Machine-learning estimates, not calculations

We ran estimated r2SCAN+rVV10 on orthorhombic Ag₂SO₄(011) on cubic KMgF₃(110) and found that its work per unit area to separate the interface into two free surfaces is 0.9 J/m2.